# Output of a DFT surrogate for possibly hypothetical materials

Q: What does an ML model of the study of adsorption in HSE06+D4 (starting from r2SCAN's structures) give for the (201) surface of Ca2Pd2Sr (P4/mbm)?
A: The E_ads(S) from HSE06+D4 is -2.73 eV.

Task: estimate the ML-RPBE result for a (0001)-oriented surface of Zr35TlMg3SiC28Sb10 (R3).
Answer: RPBE-calculated hydrogen adsorption energy ΔE_H* -0.32 eV

Q: What does ML-r2SCAN give for the (111) surface of Ba5Pt6 (Cmmm)?
A: The r²SCAN adsorption energy of O is -0.61 eV.

Q: What does ML-RPBE give for the (107) surface of FeCu2Ta2 (I4/mmm)?
A: The energy of adsorption of CH3 (GGA-RPBE) is 0.13 eV.

Q: What does an ML model of the study of adsorption in HSE06 (starting from r2SCAN's structures) give for a (0001)-oriented surface of TiPtP (P63/mmc)?
A: The hybrid-DFT (HSE06) adsorption energy for *H is -0.30 eV.

Q: What does an ML model of the study of adsorption in HSE06+D4 (starting from r2SCAN's structures) give for a (10-10)-oriented surface of Ag2NbSbO6 (R3)?
A: The E_ads(F) from HSE06+D4 is 0.79 eV.

Q: What does ML-r2SCAN give for the (110) surface of Mg3Sc3Ni16Ag2 (P-1)?
A: The r²SCAN adsorption energy of F is -2.21 eV.

Task: estimate the ML model of the study of adsorption in HSE06 (starting from r2SCAN's structures) result for a (001)-oriented surface of TiGa (P4/nmm).
Answer: hybrid-DFT (HSE06) adsorption energy for *N -0.96 eV

Q: What does ML-RPBE give for the (111) surface of Lu4Co4Si2Se3O3 (P2/m)?
A: The energy of adsorption of OH (GGA-RPBE) is -1.03 eV.

Task: estimate the ML-RPBE result for a (211)-oriented surface of pyrochlore Mn2In2O7.
Answer: RPBE-calculated sulfur adsorption energy ΔE_S* -0.46 eV

Q: What does an ML model of the study of adsorption in HSE06+D4 (starting from r2SCAN's structures) give for a (0001)-oriented surface of CuNiSi (P63/mmc)?
A: The ΔE_ads(NH3) at the HSE06-D4 level is -0.94 eV.

Q: What does an ML model of the study of adsorption in HSE06 (starting from r2SCAN's structures) give for a (111)-oriented surface of Zr4Zn15Si3PPd5 (P4/mmm)?
A: The hybrid-DFT (HSE06) adsorption energy for *F is -1.69 eV.

Task: estimate the ML model of the study of adsorption in HSE06+D4 (starting from r2SCAN's structures) result for a (130)-oriented surface of WInSi (Fdd2).
Answer: E_ads(H) from HSE06+D4 -0.83 eV

Task: estimate the ML-RPBE result for a (100)-oriented surface of FeGaB (I41/amd).
Answer: RPBE-calculated carbon adsorption energy ΔE_C* 2.55 eV

Task: estimate the ML model of the study of adsorption in HSE06+D4 (starting from r2SCAN+rVV10's structures) result for the (01-12) surface of IrCaH3 (R-3).
Answer: ΔE_ads(CO) at the HSE06-D4 level -1.37 eV

Task: estimate the ML-r2SCAN result for the (010) surface of CoRuRh4 (Pmmm).
Answer: OOH adsorption energy (r2SCAN) 3.09 eV